Estimates, from a fitted model

Columns: ML-estimated formation enthalpy [eV/at.]; ML-estimated shear modulus [GPa]; ML-estimated thermal conductivity [W/(m K)]; ML-estimated volume per atom [Å³]
KPN2 is -0.8 62 8.2 12.98
CoSe6S13 is -0.05 7.8 2.09 25.7
MoH3 is 0.11 79 36.9 6.70
Er2Ba3SiS8 is -2.1 27 0.85 25.5
NaCoSi2S6 is -0.9 16 1.91 20.9
Tl10Ga7 is 0.02 7.3 31.7 25.0
Lu3Rb2I11 is -1.6 5.9 0.58 43.6
RhBr3 is -0.59 13 1.96 25.5